Estimated by a model fitted to DFT

| Crystal | Symmetry | Case | Functional | Remark | Result |
|---|---|---|---|---|---|
| tetragonal ZrO₂ | - | migration of the lutetium interstitial, q = +3 | surrogate HSE06 | - | migration barrier 2.49 eV |
| monoclinic HfO2 | P21/c | Nb on Hf's site next to Ta on Hf's site | surrogate HSE06 | shallow levels aren't counted | transition level above valence band (0/-1) 4.75 eV |
| alpha-quartz SiO2 | P3221 | Al on Si's site next to a vacancy of Si | ML-estimated HSE06 | - | binding energy (positive if they attract) (Al_Si(-1) + v_Si(-4) → Al_Si–v_Si(-5)) -2.17 eV |
| wurtzite ZnO | - | migration of the carbon interstitial, q = -2 | ML-estimated r2SCAN | - | migration barrier 1.4 eV |
| 4H-SiC | P6₃mc | bismuth dopant on a silicon site complexed with a fluorine dopant on a carbon site | surrogate HSE06 | - | binding energy (positive if they attract) (Bi_Si(+1) + F_C(+1) → Bi_Si–F_C(+2)) 1.33 eV |
| cubic BAs | F-43m | F on As's site next to Ga on As's site | surrogate HSE06 | shallow levels aren't counted | transition level above valence band (+1/0) 0.16 eV |
| ordered Hf₀.₅Zr₀.₅O₂ | Pc | iron dopant on a hafnium site complexed with a tungsten dopant on a hafnium site, alloy in an ordered configuration | surrogate HSE06 | - | binding energy (positive if they attract) (Fe_Hf(-1) + W_Hf(+2) → Fe_Hf–W_Hf(+1)) 0.45 eV |
| C | Fd-3m | substitutional aluminum atom complexed with vanadium at an interstitial site | estimated HSE06 | - | binding energy (positive if they attract) (Al_C(-1) + vanadium_i(+2) → Al_C–vanadium_i(+1)) 3.07 eV |
| rock salt MgO | - | lanthanum dopant on a magnesium site complexed with a sulfur dopant on an oxygen site | estimated HSE06 | shallow levels aren't counted | transition level below conduction band (+3/+2) 6.28 eV |
| rutile GeO₂ | - | fluorine dopant on an oxygen site complexed with a niobium dopant on a germanium site | ML-estimated HSE06 | shallow levels aren't counted | transition level above valence band (+2/0) 3.64 eV |
| 2H-MoS₂ | - | aluminum dopant on a molybdenum site complexed with a tungsten dopant on a molybdenum site | ML-predicted HSE06 | shallow levels aren't counted | transition level above valence band (-2/-3) 1.07 eV |
| rhombohedral LaAlO3 | R-3c | Cl on O's site next to interstitial Be | estimated HSE06 | - | binding energy (positive if they attract) (Cl_O(+1) + Be_i(+2) → Cl_O–Be_i(+3)) -0.15 eV |